formula  space group  system  functional  surface energy [J/m²]
(021) NdRu2H6 surface  Cmmm  -  ML-DFT (r2SCAN)  0.89
(211) Ca4Ru6O19 surface  I23  -  ML-DFT (r2SCAN)  1.05
(001) Cu4Te3S surface  I-42m  -  ML-RPBE  0.16
(100) GaNb14As surface  F-43m  -  ML-DFT (r2SCAN)  2.22
(0001) Sc2Mn3Rh surface  P63/mmc  -  ML-DFT (r2SCAN)  1.92
(100) Zr3TaSn2C2 surface  Pn-3  -  ML-DFT (r2SCAN)  1.49
(0001) Zn3Si surface  P63/mmc  -  ML-DFT (r2SCAN)  0.45
(211) Ti3Re6Mo4Rh3 surface  Fm-3m  -  ML-DFT (r2SCAN)  3.01
(012) RbW2ReSe3 surface  P21/m  -  ML-r2SCAN+rVV10  0.37
(10-11) Zr4GeN3 surface  P63mc  -  ML-DFT (r2SCAN)  1.79
Ni3(PO4)2  Cmce  (010) surface  ML-r2SCAN+U  1.16
(01-12) Sc3Co8Ga surface  P-3  -  ML-DFT (r2SCAN)  2.07